At the ML-DFT-HSE06 level, monoclinic Cs4FeRuO6 (C2) shows an estimated electronic band gap of 2.17 eV.
According to ML-DD-RSH-CAM, Si vacancy in CsSiTe2 (P42/nmc) (remark: further charges may be stable) has a (-/0) thermodynamic transition level above the valence band edge of 1.45 eV.
At the ML-r2SCAN+rVV10 level, a stack of two PbBi2Se4 monolayers (remark: this method failed a lab check) shows an energy per unit area required to separate the layers of 0.294 J/m2.
At the ML-r2SCAN+rVV10 level, bilayer FeGa2S4 (remark: this method failed a lab check) shows an energy per unit area required to separate the layers of 0.263 J/m2.
According to ML-DFT-r2SCAN, dilute-limit Bi incorporation in cubic Ir (Fm-3m) has an enthalpy of solution from the pure element of 2.98 eV.
At the ML-r2SCAN+rVV10 level, amorphous Co67La33 oxide (remark: a learned potential made the glass) shows an energy of formation from the elements of -2.42 eV/atom.
At the ML-r2SCAN+U level, triclinic Ni6OF10 (P-1) shows an average electron effective mass of 10.8 m_e.
According to ML-r2SCAN+rVV10, Fd-3m NdPt2(100) on P42/nmc ZrO2(001) (remark: this method failed a lab check) has a work per unit area to separate the interface into two free surfaces of 1.84 J/m2.
At the ML-r2SCAN+rVV10 level, tetragonal RbLi2VSe4 (I-42m) shows an effective hole mass of 1.26 m_e.
According to ML-DFT-r2SCAN, amorphous Co53Y47 (remark: a learned potential made the glass) has a mass density (ρ) of 5.89 g/cc.
According to ML-r2SCAN+U, tetragonal Gd2VO4(PO4) (I-4m2) has an effective hole mass of 4.6 m_e.
According to ML-DFT-r2SCAN, the (100) surface of SnGeO4 (I41/amd) (from the bulk band edges) has an ionization potential of 8.62 eV.
At the ML-r2SCAN+rVV10 with HSE06 band edges level, the CaMoO4(001)–Fe(110) interface shows an electron injection barrier of 0.69 eV.
According to ML-DFT-r2SCAN, LiIr(SO4)2 (C2/m) has an E_form of -1.37 eV/atom.
At the ML-DFT-r2SCAN level, tetragonal HgIn2GeN4 (I-42m) shows an ε_inf of 9.3.
According to ML-r2SCAN+rVV10, monolayer Bi2Se3 on Co(0001) has an unrelaxed work of separation W_sep of 1.94 J/m2.
At the ML model of a learned potential level, amorphous Si44Mg43Ta13 oxide shows a mass density (ρ) of 3.50 g/cc.
According to ML-r2SCAN+rVV10, tetragonal Ra8H2As4O (I4/mmm) has an average electron effective mass of 0.35 m_e.
At the ML-DFT-HSE06 level, KGdGe2O6 (Cm) shows an estimated electronic band gap of 5.18 eV.
At the ML-HSE06 + spin-orbit coupling level, the junction between In0.125Ga0.875As and MgS0.875Te0.125, strained to Al0.75Ga0.25As (110) (remark: this method failed a lab check) shows a valence-band offset (In0.125Ga0.875As minus MgS0.875Te0.125) of 1.72 eV.
According to ML-DFT-r2SCAN, dilute-limit W incorporation in body-centered cubic Mo has an enthalpy of solution from the pure element of -0.18 eV.
According to ML-DFT-r2SCAN, tetragonal La9Mg2In (P4/mmm) has an electron-phonon resistivity at 300 K of 127 μΩ·cm.
According to ML-DFT-r2SCAN, La3Ga5Pd10Se2 (P3m1) has an estimated electronic band gap of 0.00 eV.
At the ML-DFT-r2SCAN level, paired Cd-on-Ta and Ta-on-Cd antisites in hexagonal Ta2Cd3C2O9 (P63mc) (charge: 0) shows an E_f (close antisite pair) of 3.14 eV.
According to ML-DFT-r2SCAN, the (20-1) surface of RbNaCoMnSe3 (P21/c) has a γ_surf of 0.27 J/m2.
At the ML-DFT-r2SCAN level, monoclinic TiP2 (20-1) (C2/m) shows a γ_surf of 0.97 J/m2.
According to ML-r2SCAN with HSE06 band edges, a Mg-for-Ga substitution in monoclinic GaAlO3 (C2/m) (remark: further charges may be stable) has a (0/+) thermodynamic transition level above the valence band edge of 0.39 eV.
According to ML-r2SCAN+D3, amorphous Sb29S9Se62 (remark: a learned potential made the glass) has a form. energy of -0.10 eV/atom.
At the ML-DFT-r2SCAN level, monoclinic V2Ge4C3 (C2/m) shows an electron-phonon resistivity at 300 K of 35.8 μΩ·cm.
At the ML-DFT-r2SCAN level, cubic V9Zn7 (Pm-3m) shows a free-carrier plasma frequency of 2.34 eV.
According to ML-r2SCAN+rVV10, tetragonal Ca3CdTe4 (001) (P4/mmm) has an ionization potential of 5.11 eV.
According to ML-DFT-r2SCAN, the (10-11) surface of CaAl2Te3S (R3m) (from the bulk band edges) has an ionization potential of 5.75 eV.